crystal; symmetry; method; bulk modulus [GPa]
NbO₅As; P2₁2₁2₁; ML-r2SCAN meta-GGA; 49.6
BeKSb; P6₃/mmc; ML-r2SCAN+rVV10; 34.7
Ca3Mn(BF4)8; C2/m; ML-r2SCAN+rVV10; 22.3
EuCo2C2; I4/mmm; ML-r2SCAN meta-GGA; 149
Hg₂Ti₃Na; P6/mmm; ML-r2SCAN meta-GGA; 70
Hg₉Zn₈Mg₃S₂₀; Pmmn; ML-r2SCAN+rVV10; 66
Ni₈Si₂Sb; C2/m; ML-r2SCAN meta-GGA; 195
SnN₂Ag₆C₂O₄; C2; ML-r2SCAN+rVV10; 51.2
PtScSrO₆; P312; ML-r2SCAN meta-GGA; 99
Mg₆SiO₈; C2/c; ML-r2SCAN meta-GGA; 160
Co7Ni2B; Cmcm; ML-r2SCAN meta-GGA; 214
Cr₄Al₂Se₉; P1; ML-r2SCAN meta-GGA; 63